Surrogate-model predictions

SrTiO3, H interstitial, q = -1, tetragonal
functional: estimated HSE06
migration energy: 0.89 eV

HfZrO4 in Pc, Al on Zr's site next to Te on O's site, an ordered alloy
functional: ML-estimated HSE06
remark: shallow levels aren't counted
+7/+5 ionization level above the VBM: 0.81 eV

α-quartz SiO2, nearest-neighbor pair of interstitial sodium and a chromium atom at an interstitial site
functional: ML-predicted HSE06
remark: shallow levels aren't counted
location of ε(+3/+2) above the valence band edge: 1.67 eV

wurtzite AlN, Cl at an interstitial site as a nearest neighbour of Cl at a site normally held by N
functional: estimated HSE06
E_B (neutral): 2.78 eV

rutile SnO2, complex of substitutional Ba on the Sn sublattice and S substituting for O
functional: ML-HSE06
pair binding energy for a Fermi level at the valence band's top: 2.96 eV

alpha-Al2O3, complex of P in place of one Al atom and a Mn_i interstitial
functional: ML-HSE06
remark: shallow levels aren't counted
CBM-referenced depth of ε(-4/-5): 0.13 eV

SiGe, ordered as zinc blende (the real alloy is random), S on the Ge site beside In replacing a Si atom
functional: surrogate HSE06
remark: shallow levels aren't counted
0/-1 ionization level above the VBM: 1.02 eV

Cu2O in Pn-3m, Mo occupying one Cu site immediately neighbouring Be occupying one Cu site
functional: estimated HSE06
binding energy (positive if they attract) (Be_Cu(+1) + Mo_Cu(0) → Be_Cu–Mo_Cu(+1)): 0.21 eV

4H-SiC, first-neighbour pair formed by a single As atom replacing Si and substitutional Sn on the C site
functional: ML-estimated HSE06
remark: shallow levels aren't counted
ε(+2/+1) above the valence band maximum: 0.18 eV

cubic Y2O3 in Ia-3, single Sc atom replacing Y in the first coordination shell of a single As atom replacing Y
functional: ML-predicted HSE06
complex binding energy for total charge +2: 0.38 eV

zircon, ZrSiO4, Ca on Si's site next to interstitial Li
functional: surrogate HSE06
association energy for Ca_Si(-2) + Li_i(+1) → Ca_Si–Li_i(-1): 1.19 eV

anatase TiO2 in I41/amd, beryllium replacing a titanium atom next to a fluorine interstitial
functional: estimated HSE06
remark: shallow levels aren't counted
location of ε(0/-1) above the valence band edge: 1.23 eV